CuKSe in Pnma, #62, Cr replacing Cu (CrCu) / ML-DD-RSH-CAM (remark: further charges may be stable) / (0/−) CTL above the VBM 3.61 eV